Surrogate-model predictions (not calculations)

| crystal | symmetry | theory | ionisation energy [eV] |
|---|---|---|---|
| Mg3Al2P4(110) slab | P-42m, No. 111 | ML-r2SCAN meta-GGA | 5.18 |